# ML estimates (not calculations)

Compound & Symmetry & Theory & Resistivity ρ at 300 K [μΩ·cm] \\
\hline
CoNi3B8 & Pm-3m & ML-r2SCAN & 17.2 \\
GdBiTe & Pm & ML-PBEsol & 46.1 \\